# A fitted model's guesses for real and hypothetical materials

Formula	Symmetry	System	Functional	50% quantile of the κ_L-weighted phonon frequency distribution [cm-1]
AgVMoS4	Cmcm	at 300 K	ML-r²SCAN+rVV10	82.8
Ba₂O₆RuTb	Fm3̄m, cubic	at 300 K	ML-r2SCAN meta-GGA	84.7
Cu2InAlTe2S2	P-1	at 300 K	ML-r2SCAN meta-GGA	30.2
Ca₂MnMoO₆	P2₁/c, monoclinic	at 300 K	ML-r²SCAN+U	70.8